Estimated by a model fitted to DFT

1. hexagonal C(0001)/hexagonal MoS2(0001) stack: ML-r2SCAN+rVV10 (remark: this method failed a lab check: work of separation) work per unit area to separate the interface into two free surfaces 0.38 J/m2
2. cubic NbN(100)/cubic Co2MnGa(100) stack: ML-r2SCAN+rVV10 work per unit area to separate the interface into two free surfaces 3.24 J/m2
3. HfO2(011) [Pbca]/monoclinic ZrS3(001) stack: ML-r2SCAN+rVV10 work per unit area to separate the interface into two free surfaces 0.41 J/m2
4. rhombohedral Sb(01-15)/orthorhombic MoP2(010) stack: ML-r2SCAN+rVV10 work per unit area to separate the interface into two free surfaces 0.66 J/m2
5. Pm-3n Nb3Au(100) on Fd-3m HfW2(100): ML-r2SCAN+rVV10 work per unit area to separate the interface into two free surfaces 5.99 J/m2
6. orthorhombic NiSb2(101)/cubic Rh(110) stack: ML-r2SCAN+rVV10 work per unit area to separate the interface into two free surfaces 3.18 J/m2
7. hexagonal MnAs(10-10)/cubic Ba3SnO(110) stack: ML-r2SCAN+rVV10 work per unit area to separate the interface into two free surfaces 1.04 J/m2
8. cubic Rh(111)/rhombohedral NaYS2(0001) stack: ML-r2SCAN+rVV10 (remark: this method failed a lab check: work of separation) work per unit area to separate the interface into two free surfaces 0.49 J/m2
9. orthorhombic CuSe2(001)/rhombohedral MgCN2(01-12) stack: ML-r2SCAN+rVV10 (remark: this method failed a lab check: work of separation) work per unit area to separate the interface into two free surfaces 0.41 J/m2
10. cubic MgPd(100)/cubic NaCl(100) stack: ML-r2SCAN+rVV10 (remark: this method failed a lab check: work of separation) work per unit area to separate the interface into two free surfaces 0.58 J/m2
11. rhombohedral LiPb(10-11)/orthorhombic Nb2C(100) stack: ML-r2SCAN+rVV10 work per unit area to separate the interface into two free surfaces 2.5 J/m2
12. Im-3m Mo(100) on Fm-3m Al(110): ML-r2SCAN+rVV10 work per unit area to separate the interface into two free surfaces 4.58 J/m2
13. Mg(0001) on Si-ended La2SiO5(010) (X1 oxyorthosilicate structure): ML-r2SCAN+rVV10 (remark: this method failed a lab check: a work of adhesion's change between two substrates) reversible work per unit area to separate the interface into two free surfaces 0.73 J/m2
14. cubic ZrRh3(111)/tetragonal InBi(102) stack: ML-r2SCAN+rVV10 work per unit area to separate the interface into two free surfaces 2.46 J/m2
15. tetragonal Y2BiO2(101)/trigonal Co2AlSi2(0001) stack: ML-r2SCAN+rVV10 work per unit area to separate the interface into two free surfaces 1.61 J/m2
16. I4/mmm Y2BiO2(103) on Fm-3m La(100): ML-r2SCAN+rVV10 work per unit area to separate the interface into two free surfaces 1.66 J/m2
17. hexagonal InN(11-20)/rhombohedral CaSnO3(01-12) stack: ML-r2SCAN+rVV10 work per unit area to separate the interface into two free surfaces 2.4 J/m2
18. AgMg(110) on HfSi2(101) (C49 structure): ML-r2SCAN+rVV10 (remark: this method has passed no lab check, and failed one on pairs that react) reversible work per unit area to separate the interface into two free surfaces 2.02 J/m2
19. cubic Ag(100)/orthorhombic LaAsTe(100) stack: ML-r2SCAN+rVV10 (remark: this method failed a lab check: work of separation) work per unit area to separate the interface into two free surfaces 0.81 J/m2
20. hexagonal Sc5Ge3(10-11)/tetragonal BaTe3(100) stack: ML-r2SCAN+rVV10 (remark: this method failed a lab check: work of separation) work per unit area to separate the interface into two free surfaces 2.04 J/m2
21. cubic HfO2(111)/orthorhombic OsSb2(110) stack: ML-r2SCAN+rVV10 work per unit area to separate the interface into two free surfaces 0.5 J/m2
22. Pm-3m ScAl3(111) on Pnma GeSe(100): ML-r2SCAN+rVV10 (remark: this method failed a lab check: work of separation) work per unit area to separate the interface into two free surfaces 0.93 J/m2
23. rhombohedral PdCoO2(01-12)/hexagonal MoC(10-10) stack: ML-r2SCAN+rVV10 work per unit area to separate the interface into two free surfaces 2.83 J/m2
24. tetragonal Hf3Te2(001)/hexagonal BaAl2O4(0001) stack: ML-r2SCAN+rVV10 (remark: this method failed a lab check: work of separation) work per unit area to separate the interface into two free surfaces 0.41 J/m2
25. Fm-3m Cu(111) on R-3m CdCl2(0001): ML-r2SCAN+rVV10 (remark: this method failed a lab check: work of separation) work per unit area to separate the interface into two free surfaces 0.32 J/m2
26. tetragonal Gd2BiO2(001)/cubic K2O(111) stack: ML-r2SCAN+rVV10 (remark: this method failed a lab check: work of separation) work per unit area to separate the interface into two free surfaces 2.01 J/m2
27. tetragonal MgSb2O6(001)/cubic ScPtSb(100) stack: ML-r2SCAN+rVV10 work per unit area to separate the interface into two free surfaces 3.36 J/m2
28. P6/mmm MgB2(0001) on Pm-3m LaPd3(111): ML-r2SCAN+rVV10 work per unit area to separate the interface into two free surfaces 3.13 J/m2
29. tetragonal Mo2N(001)/cubic YSb(100) stack: ML-r2SCAN+rVV10 work per unit area to separate the interface into two free surfaces 2.89 J/m2
30. TiO2(001) (anatase structure)/Ce(001) interface: ML-r2SCAN+rVV10 (remark: this method failed a lab check: a work of adhesion's change between two substrates) reversible work per unit area to separate the interface into two free surfaces 2.55 J/m2
31. cubic TiC(100)/tetragonal VNi3(001) stack: ML-r2SCAN+rVV10 work per unit area to separate the interface into two free surfaces 4.09 J/m2
32. hexagonal Hf(10-11)/cubic Rh2P(100) stack: ML-r2SCAN+rVV10 work per unit area to separate the interface into two free surfaces 5.65 J/m2